Estimates, from a fitted model

For each compound: ML-estimated band gap [eV]; ML-estimated bulk modulus [GPa]
TlSbP$_2$S$_6$: 2.30 20.2
H$_{10}$PbCl$_4$O$_5$: 4.66 17.1
Sr5P3H: 1.49 43.6
As$_2$BeSn (I-42d, No. 122): 1.20 70
Ag$_8$GeO$_6$ (Pna2$_1$, No. 33): 1.37 80
BiTlO3: 1.95 92
CuAl$_{0.29}$Ga$_{0.71}$Te$_2$ (copper aluminum gallium telluride): 1.45 52
YMnS$_3$ (yttrium manganese sulfide): 1.25 70
Bi$_{0.68}$Dy$_{0.32}$VO$_4$ (bismuth dysprosium vanadium oxide): 2.60 96
Rb$_{2.5}$Cs$_{0.5}$BS$_3$: 3.49 16.0
NaSrPSe4: 2.69 25.9
LiZnAsSe$_4$: 1.80 27.9
Ca2YTe2Se2: 1.42 42.7
Lu$_{0.17}$Pr$_{0.83}$VO$_4$ (lutetium praseodymium vanadium oxide) (I4$_1$/amd, No. 141): 3.42 115
BP$_{0.99}$As$_{0.01}$ (F-43m, No. 216): 2.13 173
Rb$_8$IN$_5$: 1.58 17.7
SiAg2TeO6: 2.45 93
SbSeRh: 0.74 128
Sr$_5$Pb$_2$N$_6$ (strontium lead nitride) (C2/c, No. 15): 0.79 65
CuIn$_{0.38}$Ga$_{0.62}$Se$_2$ (copper indium gallium selenide): 1.34 62
Ge$_{0.8}$Sn$_{0.2}$O$_2$: 4.28 228
Fe2SeI2O11: 2.37 50.1
RbHCN$_2$: 4.96 22.6
RuS0.5Se1.5: 1.01 160